We used a machine-learned model to estimate what the named method would give for every value below; these are not calculations or measurements. Some random noise has been added.

For a system consisting of a complex of an interstitial fluorine atom and an interstitial zirconium atom in CuAu-type In0.5Ga0.5As (an ordered alloy), the ML-estimated HSE06 binding energy of the complex for neutral pair from neutral constituents (energy released on pairing) is 1.9 eV.
Method: ML-estimated HSE06; property: Eb for neutral defects (energy released on pairing); structure: a bismuth-on-oxygen substitution complexed with a lithium-on-aluminum substitution in corundum (aluminum(III) oxide); value: 5.50 eV.
Within ML-estimated HSE06, the pairing energy (energy cost of separating the pair) for neutral pair from neutral constituents for a defect pair of hydrogen at the carbon position and beryllium at the silicon position in 4H-CSi comes to about 2.95 eV.
Using ML-estimated HSE06, we find that the E_b (energy cost of separating the pair) for neutral pair from neutral constituents for the N_{O}–Al_{i} complex in cuprite (cuprous oxide) is about 2.32 eV.
This section concerns interstitial Pd next to interstitial Zr in HfSiO4 (I41/amd), whose binding energy (positive if bound) for neutral pair from neutral constituents in ML-estimated HSE06 is about 2.0 eV.
System: hafnium replacing titanium paired with chromium in an interstitial position in tetragonal STO; functional: ML-estimated HSE06; binding energy E<sub>b</sub> for neutral defects (positive if bound): 0.9 eV.
The entry for interstitial Cr next to interstitial Sc in MgO (Fm-3m) records the ML-estimated HSE06 binding energy of the complex (neutral defects, positive if bound) as 4.3 eV.
Within ML-estimated HSE06, the binding energy (> 0 is attractive) for neutral defects for Sn on W's site next to interstitial Cu in 2H-WS2 (P63/mmc) comes to about 1.0 eV.
The binding energy for a complex of one hydrogen atom adsorbed on the sheet and an added ruthenium atom on top of the layer at nearest-neighbour separation in monolayer MoSe2 (remark: all defects neutral), according to ML-estimated HSE06, is 1.2 eV.
Next is a Bi substitutional on La adjacent to a Cl substitutional on O (Bi$_{La}$–Cl$_{O}$) in A-La$_{2}$O$_{3}$, where ML-estimated HSE06 puts the E$_{bind}$ (neutral pair from neutral constituents, energy released on pairing) at 0.00 eV.
Evaluating the binding energy (neutral pair relative to its separate neutral parts, positive if bound) for monolayer MoSe2 with one tellurium atom in place of a host Se atom sitting right next to the W_Mo substitutional defect with ML-estimated HSE06 gives 0.60 eV.
